Values estimated by a neural network for known or invented materials (not first-principles results).

RhGa3 (space group Cmcm), (001) surface
functional: ML-DFT-r2SCAN
work function: 4.3 eV

TbAs(100)/CuGaS2(110)
functional: ML-r2SCAN+rVV10 with HSE06 band edges
remark: this method failed a lab check; 4f levels left out
electron barrier: 1.1 eV

amorphous Zr58La20Al14Si8 oxynitride with 49% N
functional: ML-r2SCAN+rVV10
remark: a learned potential made the glass
density: 5.3 g/cm³

tetragonal CdNi2HgPt6O16 (space group P-4, #81)
functional: ML-r2SCAN+U
estimated band gap: 1.4 eV

monolayer PdS2 on Td-MoTe2
functional: ML-r2SCAN+rVV10
unrelaxed work of separation: 0.3 J/m²

ZnTa2Fe3 (space group Cm)
functional: ML-DFT-r2SCAN
bulk modulus: 173 GPa

β-Al0.75In0.5Ga0.75O3/β-Al1.25In0.25Ga0.5O3 heterojunction on β-Al0.5In0.5GaO3(001)
functional: an ML model of a dielectric-dependent hybrid with spin–orbit coupling
remark: this method failed a lab check
hole barrier from the first layer into the second: 0.2 eV

Ta0.9Nb0.1O2.5 deposited on GaN
functional: ML-r2SCAN with hybrid band edges
remark: a learned potential made the glass; this method failed a lab check
electron barrier: 1.1 eV

amorphous Ga77Zn23 oxide
functional: ML-DFT-r2SCAN
remark: a learned potential made the glass
static dielectric constant: 12

orthorhombic KY2AgS4 (space group Cmcm, #63), (001) facet, from the bulk band edges
functional: ML-DFT-r2SCAN
ionization potential: 4.9 eV

tetragonal SrMgSc3Ga4Ni (space group P4/nmm, #129)
functional: ML-DFT-r2SCAN
shear modulus: 38 GPa

TaNb2Sn (space group Cmcm)
functional: ML-DFT-r2SCAN
formation energy: -0.1 eV per atom

orthorhombic BiInSe3 (space group Pnma, #62), Bi-on-In antisite defect (BiIn)
functional: ML-DFT-HSE06
remark: further charges may be stable
transition level above valence band (+1/0): 0.3 eV

DyPdIn5 (space group P4/mmm)
functional: ML-DFT-r2SCAN
resistivity at 300 K: 15 μΩ cm

Fm-3m GeTe(110) on Fm-3m Ba2MgWO6(111)
functional: ML-r2SCAN+rVV10 with HSE06 band edges
valence offset (film less substrate): 2.6 eV

tetragonal CaPd2As2 (space group P4/mmm, #123), As–Pd antisite pair, charge: 0
functional: ML-DFT-r2SCAN
energy to exchange two nearby atoms: 1.4 eV

orthorhombic InZrF5 (space group Immm, #71)
functional: ML-r2SCAN+rVV10
hole mass: 1.7 m_e

NiSe (space group P63/mmc), (20-21) surface
functional: ML-DFT-r2SCAN
work function: 5.3 eV

triclinic AgSbTeSe (space group P-1, #2)
functional: ML-DFT-r2SCAN
mean lattice thermal conductivity with one isotope of each element at 300 K by the Boltzmann equation in r2SCAN: 0.5 W/(m K)

trigonal Tm2TeO6 (space group P3, #143)
functional: ML-PBE0
remark: 4f levels left out
estimated band gap: 5.9 eV

orthorhombic HfS3 (space group Cmcm, #63), N at the S position (NS)
functional: ML-r2SCAN+rVV10 with HSE06 band edges
remark: further charges may be stable
transition level above valence band (+1/0): 0.1 eV

orthorhombic Cu4Y3Ge4 (space group Immm, #71)
functional: ML-DFT-r2SCAN
shear modulus: 71 GPa

Ti3Ge(110)/FeP2(010)
functional: ML-r2SCAN+rVV10 with HSE06 band edges
remark: this method failed a lab check
electron barrier: 0.3 eV

rhombohedral ZrHTeCl (space group R3m, #160), absolute temperature 300 K
functional: ML-r2SCAN+rVV10
isotopically pure lattice thermal conductivity: 14 W/(m K)